Dy2Cu(SO4)2(TeO3)2 (space group P-1)
functional: ML-r2SCAN+U
bulk over shear modulus: 1.66

orthorhombic La2Rh5Cu5 (space group Cmmm, no. 65)
functional: ML-DFT (r2SCAN)
bulk over shear modulus: 2.54

orthorhombic Y2Al2Ge5Pt5 (space group Pca2_1, no. 29)
functional: ML-DFT (r2SCAN)
bulk over shear modulus: 2.69

tetragonal ScMn2GeP (space group I4mm, no. 107)
functional: ML-DFT (r2SCAN)
bulk over shear modulus: 1.72

rhombohedral ZnGaSnSb3 (space group R3m, no. 160)
functional: ML-r2SCAN+rVV10
bulk over shear modulus: 1.90

monoclinic Y2CoMn3 (space group Cm, no. 8)
functional: ML-DFT (r2SCAN)
bulk over shear modulus: 1.78

orthorhombic Ca2NiPtP2 (space group Pmc2_1, no. 26)
functional: ML-DFT (r2SCAN)
bulk over shear modulus: 1.85

tetragonal Ti4TcIr3 (space group I4/mmm, no. 139)
functional: ML-DFT (r2SCAN)
bulk over shear modulus: 2.52